Within ML-HSE06 with spin–orbit coupling, an InAs/InxGa1−xSb (x = 0.6875) heterostructure grown on In0.875Ga0.125Sb(001) (remark: this method failed a lab check) is found to have a conduction band discontinuity ΔEc (positive if higher in In0.6875Ga0.3125Sb) of 0.65 eV.
Within ML-HSE06 with spin–orbit coupling, a HgxCd1−xSe (x = 0.1875)/In0.9375Ga0.0625P0.625Sb0.375 heterostructure grown on ZnTe(110) (remark: this method failed a lab check) is found to have a conduction band discontinuity ΔEc (positive if higher in In0.9375Ga0.0625P0.625Sb0.375) of 0.31 eV.
Within ML-HSE06 with spin–orbit coupling, an InxGa1−xAs (x = 0.1875)/AlAs1−xPx (x = 0.125) heterostructure grown on AlAs0.1875P0.8125(001) (remark: this method failed a lab check) is found to have a conduction band discontinuity ΔEc (positive if higher in AlAs0.875P0.125) of -0.11 eV.
Within ML-HSE06 with spin–orbit coupling, an In0.1875Al0.8125As0.875Sb0.125/AlAs0.125P0.1875Sb0.6875 heterostructure grown on InAs(110) (remark: this method failed a lab check) is found to have a conduction band discontinuity ΔEc (positive if higher in AlAs0.125P0.1875Sb0.6875) of 0.39 eV.
an InxAl1−xP (x = 0.5625)/Al0.625Ga0.375As0.5P0.5 heterostructure grown on GaAs(001) was studied in ML-HSE06 with spin–orbit coupling (remark: this method failed a lab check), where its conduction band discontinuity ΔEc (positive if higher in Al0.625Ga0.375As0.5P0.5) equals -0.12 eV.
Within ML-HSE06 with spin–orbit coupling, Al0.875Ga0.125Sb/GaAs0.4375Sb0.5625 on InAs(001) (remark: this method failed a lab check) is found to have a conduction band discontinuity ΔEc (positive if higher in GaAs0.4375Sb0.5625) of -0.80 eV.
an InxGa1−xP (x = 0.6875)/AlxGa1−xAs (x = 0.375) heterostructure grown on Si0.78125Ge0.21875(001) was studied in ML-HSE06 with spin–orbit coupling (remark: this method failed a lab check), where its conduction band discontinuity ΔEc (positive if higher in Al0.375Ga0.625As) equals 0.27 eV.
an In0.9375Al0.0625As0.1875P0.8125/Al0.4375Ga0.5625As0.4375Sb0.5625 heterostructure grown on InP(001) was studied in ML-HSE06 with spin–orbit coupling (remark: this method failed a lab check), where its conduction band discontinuity ΔEc (positive if higher in Al0.4375Ga0.5625As0.4375Sb0.5625) equals 0.65 eV.
Within ML-HSE06 with spin–orbit coupling, an AlSb/In0.25Al0.75As0.75Sb0.25 heterostructure grown on InP(001) (remark: this method failed a lab check) is found to have a conduction band discontinuity ΔEc (positive if higher in In0.25Al0.75As0.75Sb0.25) of 0.01 eV.
Mg0.1875Zn0.8125O/In0.25Al0.75N on GaN(10−10) was studied in ML-HSE06 with spin–orbit coupling (remark: this method failed a lab check), where its conduction band discontinuity ΔEc (positive if higher in In0.25Al0.75N) equals 0.17 eV.
an Al0.125Ga0.875As0.375Sb0.625/HgxZn1−xSe (x = 0.3125) heterostructure grown on Al0.5Ga0.5P(001) was studied in ML-HSE06 with spin–orbit coupling (remark: this method failed a lab check), where its conduction band discontinuity ΔEc (positive if higher in Hg0.3125Zn0.6875Se) equals -0.43 eV.
Within ML-HSE06 with spin–orbit coupling, a ZnxMg1−xTe (x = 0.8125)/ZnSe1−xTex (x = 0.6875) heterostructure grown on ZnTe(001) (remark: this method failed a lab check) is found to have a conduction band discontinuity ΔEc (positive if higher in ZnSe0.3125Te0.6875) of -0.40 eV.
GaAs/In0.1875Al0.0625Ga0.75As0.8125P0.1875 on GaAs0.5P0.5(001) was studied in ML-HSE06 with spin–orbit coupling (remark: this method failed a lab check), where its conduction band discontinuity ΔEc (positive if higher in In0.1875Al0.0625Ga0.75As0.8125P0.1875) equals -0.05 eV.
Within ML-HSE06 with spin–orbit coupling, an AlAs1−xSbx (x = 0.125)/InxGa1−xP (x = 0.125) heterostructure grown on GaP(110) (remark: this method failed a lab check) is found to have a conduction band discontinuity ΔEc (positive if higher in In0.125Ga0.875P) of 0.70 eV.
Within ML-HSE06 with spin–orbit coupling, an AlxGa1−xAs (x = 0.125)/AlP heterostructure grown on GaP0.875Sb0.125(001) (remark: this method failed a lab check) is found to have a conduction band discontinuity ΔEc (positive if higher in AlP) of -0.55 eV.
Within ML-HSE06 with spin–orbit coupling, a Si0.1875Ge0.75Sn0.0625/Si1−xGex (x = 0.6875) heterostructure grown on Si(001) (remark: this method failed a lab check) is found to have a conduction band discontinuity ΔEc (positive if higher in Si0.3125Ge0.6875) of -0.01 eV.
Within ML-HSE06 with spin–orbit coupling, a GaAs/GaN heterostructure grown on Ge(110) (remark: this method failed a lab check) is found to have a conduction band discontinuity ΔEc (positive if higher in GaN) of 0.08 eV.
Within ML-HSE06 with spin–orbit coupling, an InN/AlxGa1−xN (x = 0.0625) heterostructure grown on GaN(0001) (remark: this method failed a lab check) is found to have a conduction band discontinuity ΔEc (positive if higher in Al0.0625Ga0.9375N) of 1.40 eV.
a Ge1−xSnx (x = 0.0625)/Zn0.25Mg0.75S0.6875Se0.3125 heterostructure grown on InAs(001) was studied in ML-HSE06 with spin–orbit coupling (remark: this method failed a lab check), where its conduction band discontinuity ΔEc (positive if higher in Zn0.25Mg0.75S0.6875Se0.3125) equals 0.89 eV.
an AlxGa1−xAs (x = 0.3125)/HgxCd1−xS (x = 0.5625) heterostructure grown on GaAs(001) was studied in ML-HSE06 with spin–orbit coupling (remark: this method failed a lab check), where its conduction band discontinuity ΔEc (positive if higher in Hg0.5625Cd0.4375S) equals -1.33 eV.
an AlP1−xSbx (x = 0.3125)/GaAs1−xPx (x = 0.3125) heterostructure grown on InP(001) was studied in ML-HSE06 with spin–orbit coupling (remark: this method failed a lab check), where its conduction band discontinuity ΔEc (positive if higher in GaAs0.6875P0.3125) equals -0.04 eV.
an AlAs/Al0.5Ga0.5As0.6875P0.3125 heterostructure grown on ZnSe(001) was studied in ML-HSE06 with spin–orbit coupling (remark: this method failed a lab check), where its conduction band discontinuity ΔEc (positive if higher in Al0.5Ga0.5As0.6875P0.3125) equals 0.13 eV.
Within ML-HSE06 with spin–orbit coupling, an InxGa1−xAs (x = 0.3125)/Al0.5625Ga0.4375As0.75P0.25 heterostructure grown on GaAs(001) (remark: this method failed a lab check) is found to have a conduction band discontinuity ΔEc (positive if higher in Al0.5625Ga0.4375As0.75P0.25) of 0.51 eV.
an In0.5Ga0.5As0.0625Sb0.9375/InAs heterostructure grown on In0.125Al0.875Sb(001) was studied in ML-HSE06 with spin–orbit coupling (remark: this method failed a lab check), where its conduction band discontinuity ΔEc (positive if higher in InAs) equals -0.66 eV.